Q: What does ML-r2SCAN+rVV10 give for a neutral S vacancy in Ba4Ag4Si2S9 (Pbam) (S-rich)?
A: The formation energy is 2.54 eV.